- GaPOS$_3$ (P1, No. 1): ML-r²SCAN size of hydrostatic d 2.56 pC/N
- GeSiAs$_2$ (R3m, No. 160): ML-r²SCAN size of hydrostatic d 2.86 pC/N
- BaRuTeO$_6$ (P312, No. 149): ML-r2SCAN and HSE06 size of hydrostatic d 0.00 pC/N
- Nb3SbAs2P4O24 (R3): ML-r²SCAN size of hydrostatic d 4.32 pC/N
- Ca$_4$Ga$_3$O$_3$(BO$_3$)$_3$(CO$_3$) (P6$_3$, No. 173): ML-r2SCAN+U and HSE06 size of hydrostatic d 0.56 pC/N
- Al$_2$TiO$_5$ (P2$_1$, No. 4): ML-r²SCAN size of hydrostatic d 0.54 pC/N
- Ba$_4$Sc$_6$O$_{12}$S (I$\bar{4}$3m, No. 217): ML-r²SCAN size of hydrostatic d 0.11 pC/N
- Mg$_2$HfGeO$_6$ (R3, No. 146): ML-r²SCAN size of hydrostatic d 1.38 pC/N
- VFe$_2$Cu$_2$O$_7$ (Imm2, No. 44): ML-r2SCAN+U and HSE06 size of hydrostatic d 1.28 pC/N
- Al$_5$P$_3$S$_3$ (Pmm2, No. 25): ML-r²SCAN size of hydrostatic d 0.45 pC/N
- CaMg2AsSb (P3m1): ML-r²SCAN size of hydrostatic d 0.25 pC/N
- LiSb$_3$O$_8$ (Cm, No. 8): ML-r²SCAN size of hydrostatic d 1.50 pC/N
- ZnAs2 (I4122): ML-r²SCAN size of hydrostatic d 0.00 pC/N
- Zr$_4$Bi$_8$Te$_5$O$_{15}$ (P2$_1$, No. 4): ML-r²SCAN size of hydrostatic d 8.25 pC/N
- SrMg$_3$O$_4$ (Cm, No. 8): ML-r²SCAN size of hydrostatic d 4.42 pC/N
- TaZn$_4$Co$_2$SbO$_{12}$ (P1, No. 1): ML-r2SCAN+U and HSE06 size of hydrostatic d 4.52 pC/N